A fitted model's guesses for known or invented materials (not first-principles results)

compound, symmetry, method, spin splitting of the conduction band [meV]
Rb2KAs, Amm2, ML-r2SCAN+SOC, 0.1
NiZnHf2Sr4O10, I-4m2, ML-r2SCAN+SOC, 0.1
ReCaO3, P-1, ML-r2SCAN+SOC, 0.0
KNaMg2Sb2, P4mm, ML-r2SCAN+SOC, 0.0
CdK2Na2As2, R-3m, ML-r2SCAN+SOC, 0.0
C16H28N2P5, P1, ML-r2SCAN+SOC, 0.0
Sr7P4Te12O41, P-1, ML-r2SCAN+SOC, 0.0
β-ZrNCl, -, ML-r2SCAN+SOC, 0.0